# Estimates from a network trained on simulations for possibly hypothetical materials

Q: What does ML-r2SCAN give for a neutral Ba vacancy defect in YBaBr6 (No. 2) (Ba-rich chemical potentials)?
A: The change in total magnetic moment is -0.03 μB.